Machine-learning estimates, not calculations

We ran ML-predicted HSE06 on the interstitial Ru atom carrying total charge +4 in polar orthorhombic HfO2 and found that its diffusion barrier is 3.2 eV.